Values estimated by a neural network

When amorphous La₀.₆₆Hf₀.₂₅Zr₀.₀₉O₀.₆₇N₀.₆₇ is calculated with ML-r2SCAN with HSE06's shift (remark: a learned potential made the glass; this method failed a lab check), the predicted Tauc gap is 2.91 eV. We ran ML-r2SCAN with HSE06's shift on amorphous Si74Y15Ca11 oxynitride with 46% N (remark: a learned potential made the glass; this method failed a lab check) and found that its predicted Tauc gap is 4.83 eV. We ran ML-r2SCAN with HSE06's shift on amorphous Ge22S51Te27 (remark: a learned potential made the glass; this method failed a lab check) and found that its predicted Tauc gap is 1.27 eV. When amorphous SiO₂-HfO₂-Na₂O (34.1 mol% HfO₂ and 13.6 mol% Na₂O, balance SiO₂) is calculated with ML-r2SCAN with HSE06's shift (remark: a learned potential made the glass; this method failed a lab check), the predicted Tauc gap is 6.11 eV. We ran ML-r2SCAN with HSE06's shift on amorphous Si₀.₆₂Al₀.₂₄Zr₀.₁B₀.₀₄O₁.₄₅N₀.₂₈ (remark: a learned potential made the glass; this method failed a lab check) and found that its predicted Tauc gap is 4.82 eV. When amorphous Te₈₀Se₁₂P₈ is calculated with ML-r2SCAN with HSE06's shift (remark: a learned potential made the glass; this method failed a lab check), the predicted Tauc gap is 0.52 eV. When amorphous Ta₂O₅/Al₂O₃-doped ZnO (8 mol% Ta₂O₅ and 6.3 mol% Al₂O₃) is calculated with ML-r2SCAN with HSE06's shift (remark: a learned potential made the glass; this method failed a lab check), the predicted Tauc gap is 3.33 eV. We ran ML-r2SCAN with HSE06's shift on amorphous Al₂O₃-B₂O₃-P₂O₅ (30 mol% B₂O₃ and 29 mol% P₂O₅, balance Al₂O₃) (remark: a learned potential made the glass; this method failed a lab check) and found that its predicted Tauc gap is 7.24 eV.